These calculated values have been blurred a little, so none is exact.

Turning to CdS(110) [F-43m] with a HfO2(110) [Fm-3m] overlayer, the approximate r2SCAN+rVV10 with HSE06 band edges conduction offset (film less substrate) amounts to about 2.0 eV.
At the approximate r2SCAN+rVV10 with HSE06 band edges level, the conduction offset (film less substrate) for Te(10-10) [P3_121] with a BiCuS2(100) [Pnma] overlayer is about 0.6 eV.
The conduction offset (film less substrate) that approximate r2SCAN+rVV10 with HSE06 band edges assigns to BaH2(001) [Pnma] with an As2Te3(100) [C2/m] overlayer is about -2.81 eV.
For YCrO3(001) [Pnma] with a Cu3NbS4(110) [P-43m] overlayer, approximate r2SCAN+rVV10 with HSE06 band edges gives the conduction offset (film less substrate) as about -0.66 eV.
For a system consisting of La2SiO5(10-1) [P2_1/c] with an Ag3AsS4(010) [Pmn2_1] overlayer, the approximate r2SCAN+rVV10 with HSE06 band edges conduction offset (film less substrate) is -3.21 eV.
In the approximate r2SCAN+rVV10 with HSE06 band edges description of Rb2Te(110) [Fm-3m] with a GeS(001) [Pnma] overlayer, the conduction offset (film less substrate) is about -0.95 eV.
Using approximate r2SCAN+rVV10 with HSE06 band edges, we find that the conduction offset (film less substrate) for PtF4(100) [Fdd2] with a LaOF(001) [P4/nmm] overlayer is 4.5 eV.
The approximate r2SCAN+rVV10 with HSE06 band edges number for the conduction offset (film less substrate) of R-3m CaGa2As2(20-25) on R3m InSe(0001) is 1.0 eV.
The predicted conduction offset (film less substrate) for P-3m1 SnSe2(0001) on Ibam Ba2ZnSb2(110), using approximate r2SCAN+rVV10 with HSE06 band edges, is -0.27 eV.
Modelling P63mc InN(11-20) on P-4m2 InGaP2(100) [zincblende (110)] with approximate r2SCAN+rVV10 with HSE06 band edges, one finds that the conduction offset (film less substrate) is about -1.4 eV.
Using approximate r2SCAN+rVV10 with HSE06 band edges, we find that the conduction offset (film less substrate) for YCrO3(100) [Pnma] with a CaCN2(01-12) [R-3m] overlayer is 0.6 eV.
The value we adopt for the approximate r2SCAN+rVV10 with HSE06 band edges conduction offset (film less substrate) of Ca3SiO(110) [Pnma] with an InSe(0001) [P-6m2] overlayer is -0.7 eV.
At the approximate r2SCAN+rVV10 with HSE06 band edges level, the conduction offset (film less substrate) for Cs2S(100) [Pnma] with an In2S3(001) [I4_1/amd] overlayer is -3.04 eV.
The approximate r2SCAN+rVV10 with HSE06 band edges data give the conduction offset (film less substrate) for Bi2Ti4O11(100) [C2/c] with a GaP(100) [F-43m] overlayer as 1.35 eV.
